crystal & symmetry & theory & B [GPa] \\
\hline
tetragonal CdCo$_3$Al$_8$O$_{16}$ & #115 & ML-r²SCAN+U & 204 \\
CoAsS & Pbca & ML-DFT (r2SCAN) & 141 \\